These calculated values have been blurred a little, so none is exact.

In the approximate r2SCAN description of Mn incorporated on Al or Ga sites at the Al₀.₂₅Ga₀.₇₅N/GaN(0001) heterojunction interface (2.85×10¹⁴ per cm²), the energy to transfer the dopant from the GaN interior to the interface is about -0.03 eV.
Within the approximate r2SCAN approximation, the energy to transfer the dopant from the In₀.₂₅Ga₀.₇₅As interior to the interface for B incorporated on Ga or In sites at the In₀.₂₅Ga₀.₇₅As/GaAs(001) heterojunction interface (1.56×10¹⁴ per cm²) takes the value -0.09 eV.
In the case of Ga in place of Al or In at the interface of In0.5Al0.5As on InP(001) (1.43×10¹⁴ per cm²), the energy to transfer the dopant from the InP interior to the interface from approximate HSE06 is -0.05 eV.
Modelling As in place of Ge or Si at the interface of Si0.5Ge0.5 on Si(001) (1.69×10¹⁴ per cm²) (remark: the alloy is an ordered stand-in) with approximate r2SCAN, one finds that the solute segregation energy ΔE_seg referenced to a bulk-like site in Si is about 0.05 eV.
Applied to a substitutional Al impurity (Ge or Si site) at the Si₀.₇₅Ge₀.₂₅-on-Si(110) interface (0.6×10¹⁴ per cm²) (remark: the alloy is an ordered stand-in), approximate r2SCAN gives the solute segregation energy ΔE_seg referenced to a bulk-like site in Si as -0.10 eV.
For the In₀.₂₅Ga₀.₇₅As/GaAs(001) heterostructure with an interfacial As atom replaced by Te (1.56×10¹⁴ per cm²), we find the approximate HSE06 energy to transfer the dopant from the In₀.₂₅Ga₀.₇₅As interior to the interface to be 0.05 eV.
Within approximate r2SCAN, the energy to transfer the dopant from the In₀.₅Al₀.₅As interior to the interface for N in place of As at the interface of In0.5Al0.5As on In0.5Ga0.5As(001) (0.72×10¹⁴ per cm²) comes to about -0.03 eV.
Modelling Te in place of As at the interface of AlAs on GaAs(001) (1.56×10¹⁴ per cm²) with approximate HSE06, one finds that the energy to transfer the dopant from the AlAs interior to the interface is about 0.08 eV.
The table lists the approximate r2SCAN solute segregation energy ΔE_seg referenced to a bulk-like site in Ge for Cl_i at the GaAs/Ge(001) heterointerface (1.55×10¹⁴ per cm²) (remark: another sort of site lies lower) as about -0.1 eV.
Question: For the In₀.₂₅Ga₀.₇₅As/GaAs(001) heterostructure with an interfacial As atom replaced by Se (1.56×10¹⁴ per cm²), what is the energy to transfer the dopant from the In₀.₂₅Ga₀.₇₅As interior to the interface in approximate r2SCAN? Answer: about 0.01 eV.
The approximate HSE06 data give the energy to transfer the dopant from the Si₀.₅Ge₀.₅ interior to the interface for Na_i at the Si₀.₅Ge₀.₅/Ge(001) heterointerface (1.55×10¹⁴ per cm²) (remark: the alloy is an ordered stand-in) as about -0.02 eV.
System: thallium occupying Ge or Si lattice sites at the interface of germanium on (110)-oriented silicon (0.8×10¹⁴ per cm²); functional: approximate r2SCAN; solute segregation energy ΔE_seg referenced to a bulk-like site in Ge: about 0.03 eV.
Our approximate HSE06 estimate of the energy to transfer the dopant from the Si₀.₅Ge₀.₅ interior to the interface for Cl as an interstitial at the interface of Si0.5Ge0.5 on Si(001) (1.69×10¹⁴ per cm²) (remark: the alloy is an ordered stand-in) is about -0.1 eV.
For the energy to transfer the dopant from the In₀.₅Ga₀.₅P interior to the interface for the In₀.₅Al₀.₅P/In₀.₅Ga₀.₅P(001) heterostructure with an interfacial P atom replaced by S (1.55×10¹⁴ per cm²), the approximate r2SCAN value is 0.05 eV.
